Estimated by a model fitted to DFT

We ran ML-estimated HSE06 on Na on Zn's site next to interstitial O in InGaZnO4 (P2/m) (an ordered alloy) (remark: shallow levels aren't counted) and found that its (0/−1) defect level above the top of the valence band is 1.38 eV.
We ran ML-predicted HSE06 on Cd on Ga's site next to interstitial N in wurtzite GaN (P63mc) and found that its association energy (Cd$_\text{Ga}^{-1}$ + N$_\text{i}^{0}$ ⇌ (Cd$_\text{Ga}$-N$_\text{i}$)$^{-1}$, isolated defects minus complex) is 0.18 eV.
When v$_\text{Ga}$-mediated W$_\text{Ga}$ diffusion in zinc-blende GaSb (F$\bar{4}$3m, #216) (2+ charge state) is calculated with ML-r2SCAN, the migration barrier is 1.84 eV.
When K on C's site next to Sc on Si's site in 4H-SiC (P63mc) is calculated with estimated HSE06, the association energy (E$_{F}$ at the VBM, isolated defects minus complex) is 1.92 eV.
When the hydrogen interstitial neighboring the sodium interstitial (H$_\text{i}$–Na$_\text{i}$) in diamond-cubic Ge (Fd$\bar{3}$m, #227) is calculated with estimated HSE06, the association energy (H$_\text{i}^{-1}$ + Na$_\text{i}^{+1}$ ⇌ (H$_\text{i}$-Na$_\text{i}$)$^{0}$, isolated defects minus complex) is 0.84 eV.
We ran ML-estimated HSE06 on Sn on Mg's site next to interstitial vanadium (V, which isn't a vacancy) in MgO (Fm-3m) and found that its association energy (neutral defects, isolated defects minus complex) is 1.1 eV.
When F on N's site next to K on B's site in h-BN (P63/mmc) is calculated with surrogate HSE06, the association energy (E$_{F}$ at the VBM, isolated defects minus complex) is 1.85 eV.
We ran ML-HSE06 on Ca on Al's site next to interstitial Fe in wurtzite AlN (P63mc) (remark: shallow levels aren't counted) and found that its (0/−1) defect level above the top of the valence band is 4.02 eV.
When P migration by the interstitial mechanism in AlAs (F-43m) (zinc-blende, charge +1) is calculated with estimated r2SCAN, the migration barrier is 0.78 eV.
We ran ML-HSE06 on sulfur on the oxygen site neighboring yttrium on the hafnium site (S$_\text{O}$–Y$_\text{Hf}$) in HfO$_{2}$ (Pca2$_{1}$, #29) and found that its association energy (Fermi level at the host's own trapped hole's level, isolated defects minus complex) is 0.49 eV.
We ran ML-estimated HSE06 on zinc on the aluminum site neighboring the chlorine interstitial (Zn$_\text{Al}$–Cl$_\text{i}$) in corundum (Al$_{2}$O$_{3}$) and found that its association energy (Zn$_\text{Al}^{-1}$ + Cl$_\text{i}^{+1}$ ⇌ (Zn$_\text{Al}$-Cl$_\text{i}$)$^{0}$, isolated defects minus complex) is 0.96 eV.
When calcium on the zirconium site neighboring tin on the zirconium site (Ca$_\text{Zr}$–Sn$_\text{Zr}$) in monoclinic ZrO$_{2}$ is calculated with ML-HSE06, the association energy (Ca$_\text{Zr}^{-2}$ + Sn$_\text{Zr}^{0}$ ⇌ (Ca$_\text{Zr}$-Sn$_\text{Zr}$)$^{-2}$, isolated defects minus complex) is 0.16 eV.
When rhenium on the zirconium site neighboring the potassium interstitial (Re$_\text{Zr}$–K$_\text{i}$) in HfZrO$_{4}$ (Pc, #7) (ordered alloy) is calculated with ML-estimated HSE06, the association energy (Re$_\text{Zr}^{+1}$ + K$_\text{i}^{+1}$ ⇌ (Re$_\text{Zr}$-K$_\text{i}$)$^{+2}$, isolated defects minus complex) is 0.06 eV.
When selenium on the oxygen site neighboring an oxygen self-interstitial (Se$_\text{O}$–O$_\text{i}$) in β-Ga$_{2}$O$_{3}$ is calculated with ML-HSE06 (remark: shallow levels aren't counted), the (+4/+2) defect level above the top of the valence band is 0.88 eV.
We ran ML-predicted HSE06 on barium on the lanthanum site neighboring strontium on the lanthanum site (Ba$_\text{La}$–Sr$_\text{La}$) in rhombohedral LaAlO$_{3}$ (R$\bar{3}$c, #167) and found that its association energy (Ba$_\text{La}^{+1}$ + Sr$_\text{La}^{0}$ ⇌ (Ba$_\text{La}$-Sr$_\text{La}$)$^{+1}$, isolated defects minus complex) is 0.39 eV.
We ran ML-predicted HSE06 on Ge on Cu's site next to interstitial Ni in Cu2O (Pn-3m) and found that its association energy (Ge$_\text{Cu}^{+1}$ + Ni$_\text{i}^{+1}$ ⇌ (Ge$_\text{Cu}$-Ni$_\text{i}$)$^{+2}$, isolated defects minus complex) is -0.48 eV.
When P$_\text{i}$ migration in zinc-blende ZnTe (F$\bar{4}$3m, #216) (1+ charge state) is calculated with ML-predicted HSE06, the migration barrier is 0.59 eV.
We ran estimated HSE06 on Ca on In's site next to interstitial O in bixbyite In2O3 (Ia-3) (remark: shallow levels aren't counted) and found that its (+2/+1) defect level above the top of the valence band is 0.18 eV.
When interstitial Cu next to interstitial N in C (Fd-3m) is calculated with surrogate HSE06, the association energy (E$_{F}$ at the CBM, isolated defects minus complex) is 1.44 eV.
We ran estimated HSE06 on calcium on the silicon site neighboring a missing oxygen atom (Ca$_\text{Si}$–v$_\text{O}$) in sinoite (Si$_{2}$N$_{2}$O) and found that its association energy (neutral defects, isolated defects minus complex) is 4.16 eV.
When Sb migration by the interstitial mechanism in GaP (F-43m) (zinc-blende, charge +2) is calculated with estimated r2SCAN, the migration barrier is 1.32 eV.
When silicon on the zinc site neighboring a missing sulfur atom (Si$_\text{Zn}$–v$_\text{S}$) in zinc-blende ZnS is calculated with ML-predicted HSE06 (remark: shallow levels aren't counted), the (+4/+2) defect level above the top of the valence band is 0.6 eV.
We ran ML-predicted HSE06 on selenium on the arsenic site neighboring silicon on the arsenic site (Se$_\text{As}$–Si$_\text{As}$) in zinc-blende GaAs and found that its association energy (Se$_\text{As}^{+1}$ + Si$_\text{As}^{-1}$ ⇌ (Se$_\text{As}$-Si$_\text{As}$)$^{0}$, isolated defects minus complex) is 0.28 eV.
When F on S's site next to interstitial Mn in 2H-MoS2 (P63/mmc) is calculated with estimated HSE06, the association energy (E$_{F}$ at midgap, isolated defects minus complex) is 0.88 eV.